crystal; symmetry; functional; unscreened plasma frequency [eV]
Ti2Cr11; R-3m; ML-r2SCAN meta-GGA; 2.05